Q: What does ML-r2SCAN meta-GGA give for Al2Cu3Tc [C2]?
A: The ΔHf is -0.2 eV atom⁻¹.

Q: What does ML-r2SCAN meta-GGA give for LiZn3Ga [P21/m, #11]?
A: The ΔHf is -0.1 eV atom⁻¹.

Q: What does ML-r2SCAN meta-GGA give for a dilute Mn solute in Cu [Fm-3m]?
A: The solution energy relative to the elemental solute is 0.2 eV.

Task: estimate the ML-r²SCAN+rVV10 result for Fr7AsTe2 [Cm].
Answer: estimated band gap Eg 0.5 eV

Q: What does ML-r²SCAN+rVV10 with HSE06 band edges give for orthorhombic MgB7(011) contacted by tetragonal Zr2Ni(110) (remark: this method failed a lab check)?
A: The φBn is 0.8 eV.

Q: What does ML-r2SCAN meta-GGA give for Ca3Sm3Ga4Pd8 [P3, #143]?
A: The ΔHf is -0.8 eV atom⁻¹.

Task: estimate the ML-r²SCAN with HSE06 band edges result for a TaSi2/c-BN(110) Schottky contact (remark: this method failed a lab check).
Answer: φBn 2.9 eV

Task: estimate the ML-r²SCAN+rVV10 result for a-Ge11Se55S34 (remark: a learned potential made the glass).
Answer: gravimetric density 3.5 g/cc

Q: What does ML-r2SCAN meta-GGA give for Ta2Ni3S8 [Pbam]?
A: The ΔHf is -0.8 eV atom⁻¹.

Task: estimate the ML-r2SCAN meta-GGA result for the (010) surface of LiVSrO4 [Pnma, #62].
Answer: ionization potential (IP) 6.4 eV

Task: estimate the ML-r2SCAN meta-GGA result for a FeAl/4H-SiC(000-1) Schottky contact.
Answer: specific interfacial energy 1.7 J m-2

Task: estimate the ML-r²SCAN+D4 result for Ga6Ge3TeSe3 [Pc, #7].
Answer: estimated band gap Eg 0.8 eV

Task: estimate the ML-r2SCAN meta-GGA result for a TiC/diamond(111) Schottky contact.
Answer: specific interfacial energy 2.8 J m-2

Q: What does ML-r2SCAN meta-GGA give for Rb2YAs4F17 [P-1, #2]?
A: The clamped-ion dielectric permittivity ε(∞) is 2.3.

Q: What does ML-r2SCAN meta-GGA give for a neutral V_Sc center in YSc2In3 [P4/mmm, #123] (scandium chemical potential at its upper limit)?
A: The energy of formation is 1.2 eV.

Task: estimate the ML-r2SCAN meta-GGA result for the (110) surface of Ba3Mg2Cu2As4 [Pmn21, #31] (from the bulk band edges).
Answer: ionization potential (IP) 2.8 eV